Surrogate-model predictions for known or invented materials (not simulated directly).

NaLaV2O6 (No. 6) by ML-r²SCAN+U → mean electron effective mass 1.29 m_e
Pd2Pt4Cu (C2/m) by ML-r2SCAN → formation energy -0.05 eV/atom